rhenium (space group P6_3/mmc), Mn at infinite dilution / ML-r2SCAN meta-GGA / heat of solution from its element: 0.22 eV
tetragonal zirconia(001)/zinc tin arsenide (110) interface / ML-r2SCAN+rVV10 with HSE06 band edges / valence offset (film less substrate): -3.85 eV
Al0.6875Ga0.3125As0.875P0.125/AlAsP (12.5% P) interface, strained to Si0.25Ge0.75 (001) / ML-HSE06 + SOC (remark: this method failed a lab check) / electron barrier from the first layer into the second: -0.17 eV
C2/m Nb6C5(11-1) on Pnna GeAsSe(001) / ML-r2SCAN+rVV10 with HSE06 band edges (remark: this method failed a lab check) / electron barrier: 1.21 eV
LaPt2Y (space group Pmc2_1) / ML-r2SCAN meta-GGA / bulk modulus: 99 GPa
Al4O9Tl2 (space group C2/m) / ML-r2SCAN meta-GGA / electronic permittivity by r2SCAN: 4.03
KSnBi (space group P63mc) / ML-r2SCAN meta-GGA / bulk modulus: 22.5 GPa
Sc3In/silicon(110) Schottky contact, with interfacial P / ML-r2SCAN with HSE06 band edges (remark: this method failed a lab check) / electron barrier: 0.31 eV